Estimates for ideal, clean interfaces

Within surrogate r2SCAN+rVV10, cubic ytterbium(110) on a cubic silicon(110) substrate (remark: this method failed a lab check: work of separation) is found to have a work of interfacial separation of 3 J/m².
Within surrogate r2SCAN+rVV10, tetragonal pentatantalum trisilicide (101) on an orthorhombic Pd2B(101) substrate is found to have a work of interfacial separation of 4.2 J/m².
Within surrogate r2SCAN+rVV10, Pm-3m HfRu(111) on Im-3m Ta(100) is found to have a work of interfacial separation of 4.9 J/m².
orthorhombic Y3Ge5(001) on a trigonal discandium carbide (0001) substrate was studied in surrogate r2SCAN+rVV10, where its work of interfacial separation equals 2.8 J/m².
Within surrogate r2SCAN+rVV10, α-V3S(100) on a trirutile magnesium antimonate (100) substrate (remark: this method failed a lab check: work of separation) is found to have a work of interfacial separation of 4.1 J/m².
A15 tungsten(111) on a trigonal palladium thiophosphate (0001) substrate was studied in surrogate r2SCAN+rVV10 (remark: this method failed a lab check: work of separation), where its work of interfacial separation equals 2.9 J/m².
rhombohedral HgIn(11-20) on an orthorhombic dicalcium silicide (001) substrate was studied in surrogate r2SCAN+rVV10 (remark: this method failed a lab check: work of separation), where its work of interfacial separation equals 1.4 J/m².
Within surrogate r2SCAN+rVV10, antifluorite dirhodium phosphide (111) on a cubic potassium bromide (100) substrate (remark: this method failed a lab check: work of separation) is found to have a work of interfacial separation of 0.5 J/m².
cubic neodymium monoselenide (100) on an orthorhombic LaRh(010) substrate was studied in surrogate r2SCAN+rVV10, where its work of interfacial separation equals 1 J/m².
F-43m ScPtSb(110) on I-42d ZnSiAs2(110) was studied in surrogate r2SCAN+rVV10, where its work of interfacial separation equals 1.4 J/m².
P-421c Pd4S(100) on P63/mmc Ru(0001) was studied in surrogate r2SCAN+rVV10, where its work of interfacial separation equals 3.8 J/m².
Within surrogate r2SCAN+rVV10, cubic YMg(110) on a P-Ti3AlC(100) substrate is found to have a work of interfacial separation of 2.4 J/m².
Within surrogate r2SCAN+rVV10, tetragonal Ca2ZnN2(001) on a cubic iridium triphosphide (100) substrate is found to have a work of interfacial separation of 1.6 J/m².
rock-salt ThGe(100) on a tetragonal copper zinc germanium selenide (001) substrate was studied in surrogate r2SCAN+rVV10 (remark: this method failed a lab check: work of separation), where its work of interfacial separation equals 1.2 J/m².
Fm-3m Tl2PtCl6(111) on P-3m1 Mg3Sb2(0001) was studied in surrogate r2SCAN+rVV10, where its work of interfacial separation equals 0.8 J/m².
Within surrogate r2SCAN+rVV10, orthorhombic BiTi8O7(010) on an orthorhombic barium zinc fluoride (110) substrate (remark: this method failed a lab check: work of separation) is found to have a work of interfacial separation of 0.9 J/m².
R-3m Bi2Te3(0001) on Pmn21 Cu2CdGeS4(010) was studied in surrogate r2SCAN+rVV10, where its work of interfacial separation equals 0.3 J/m².
the gold(111)–Sn-terminated strontium stannate (010) interface was studied in surrogate r2SCAN+rVV10 (remark: this method failed a lab check: a work of adhesion's change between two substrates), where its work of separation (WoS) equals 1 J/m².
Within surrogate r2SCAN+rVV10, P63/mmc Co(10-10) on Pm-3m AuZn(100) is found to have a work of interfacial separation of 3.2 J/m².
Within surrogate r2SCAN+rVV10, tetragonal zirconium dihydride (112) on a rhombohedral aluminum fluoride (01-12) substrate (remark: this method failed a lab check: work of separation) is found to have a work of interfacial separation of 1 J/m².
half-Heusler ThNiSn(110) on a tetragonal barium trisulfide (001) substrate was studied in surrogate r2SCAN+rVV10, where its work of interfacial separation equals 2.4 J/m².
PbFCl-type lanthanum fluorosulfide (001) on a hexagonal SrAgP(10-10) substrate was studied in surrogate r2SCAN+rVV10, where its work of interfacial separation equals 0.5 J/m².
Within surrogate r2SCAN+rVV10, orthorhombic potassium peroxide (010) on a monoclinic dicopper tin trisulfide (010) substrate is found to have a work of interfacial separation of 0.7 J/m².
the cadmium(0001)–barium tungstate (101) interface was studied in surrogate r2SCAN+rVV10 (remark: this method failed a lab check: a work of adhesion's change between two substrates), where its work of separation (WoS) equals 0.4 J/m².